Formula	Space group	Theory	Result
tetragonal RbCuBeTe2	I-4m2	ML-HSE06	predicted band-gap energy 2.13 eV
rhombohedral Sc8TeAs6Se	R3m	ML-r2SCAN	plasma energy ħω_p (r2SCAN) 2.81 eV